crystal & theory & remark & electron barrier [eV] \\
\hline
P63/mmc Zr(10-10) on P42/mnm GeO2(100) & ML-r2SCAN+rVV10 with HSE06 band edges & this method failed a lab check & -0.2 \\
I4/mcm CoSn$_{2}$(100)/P-3m1 SrMg$_{2}$N$_{2}$(0001) & ML-r2SCAN+rVV10 with HSE06 band edges & this method failed a lab check & 1.8 \\